Pd₈ScP₂ (space group C2/m)
functional: ML-r²SCAN
formation energy: -0.65 eV per atom

In7Sn2 (space group P-31m)
functional: ML-r²SCAN
shear modulus: 5.9 GPa

Ta2Mo13 (space group P-1)
functional: ML-r²SCAN
shear modulus: 121 GPa

junction between MgS₁₋ₓSeₓ (x = 0.875) and In₀.₅Al₀.₁₂₅Ga₀.₃₇₅As on InP(001)
functional: ML-HSE06 + spin-orbit coupling
remark: this method failed a lab check
electron barrier from the first layer into the second: -0.89 eV

La2TeSb (space group Cmcm)
functional: ML-PBEsol
shear modulus: 28.0 GPa

Lu₂O₃–GeO₂ glass (55 mol% Lu₂O₃, 45 mol% GeO₂)
functional: ML-r²SCAN+rVV10
remark: a learned potential made the glass
Young's modulus: 107 GPa

CuPN₂(100)/hexagonal molybdenum ditelluride (0001)
functional: ML-r²SCAN+rVV10
remark: this method failed a lab check
work of separation: 0.47 J/m²

junction between β-Al₁.₂₅In₀.₂₅Ga₀.₅O₃ and β-(AlₓGa₁₋ₓ)₂O₃ (x = 0.125) on β-Al₁.₂₅In₀.₂₅Ga₀.₅O₃(001)
functional: an ML model of a dielectric-dependent hybrid + spin-orbit coupling
remark: this method failed a lab check
hole barrier from the first layer into the second: -0.19 eV

Cr in hcp Co at 550 K
functional: ML-r²SCAN
free energy of segregation to grain boundaries: -0.18 eV

junction between SrₓPb₁₋ₓSnO₃ (x = 0.5) and BaₓSr₁₋ₓZrO₃ (x = 0.5) on BaGeO₃(001)
functional: an ML model of a dielectric-dependent hybrid + spin-orbit coupling
remark: this method failed a lab check
hole barrier from the first layer into the second: 0.99 eV

Y2Sn5 (space group Cmmm), (171) surface
functional: ML-r²SCAN
work function: 3.96 eV

diplatinum silicide (112)/Ba₃As₂O₈(011̄2)
functional: ML-r²SCAN+rVV10 with HSE06 band edges
remark: this method failed a lab check
electron barrier: 2.62 eV

ZrZn2 on InAlP2(001)
functional: ML-r²SCAN with HSE06 band edges
remark: this method failed a lab check
electron barrier: 0.98 eV

(100) Ba₈In₂Bi surface (space group C2/m)
functional: ML-r²SCAN
adsorption energy of OOH by r2SCAN: 1.00 eV

Y₀.₄₃Hf₀.₂₅Si₀.₁₉Zr₀.₁₃O₁.₆N₀.₁₂ glass
functional: ML-r²SCAN+rVV10
remark: a learned potential made the glass
density: 5.89 g/cm³

arsenic(III) sulfide (As₂S₃) (space group P1̄), boron on the sulfur site (B_S), in the growth that favours it most
functional: ML-r²SCAN+rVV10 with HSE06 band edges
remark: further charges may be stable
formation energy with Fermi level in mid gap: 2.95 eV

ML α-In₂Se₃ (octahedral indium down) supported on zirconium ditelluride
functional: ML-r²SCAN+rVV10 with HSE06 band edges
remark: this method failed a lab check
electron barrier: -0.11 eV

potassium bromide (110) (rock salt type) with a nickel(111) overlayer
functional: ML-r²SCAN+rVV10 with HSE06 band edges
electron barrier: 2.10 eV

Mg₅Pt₄Ge (space group P4/mmm)
functional: ML-r²SCAN
formation energy: -0.72 eV per atom

Ba₂Zr₁₇H₂₂O₆ (space group C2)
functional: ML-HSE06
estimated band gap: 0.00 eV

Mn₂ZnFe₇Ni₂ (space group P3̄)
functional: ML-r²SCAN
resistivity at 300 K: 18.2 μΩ cm

NbW₆Au₅ (space group Pmn2₁)
functional: ML-r²SCAN
plasma frequency: 3.68 eV

junction between Si₁₋ₓGeₓ (x = 0.46875) and In₀.₆₈₇₅Al₀.₃₁₂₅As₀.₁₂₅P₀.₈₇₅ on GaSb(110)
functional: ML-HSE06 + spin-orbit coupling
remark: this method failed a lab check
electron barrier from the first layer into the second: 0.54 eV

Zr₇N₈ (space group R3̄m)
functional: ML-r²SCAN
bulk modulus: 231 GPa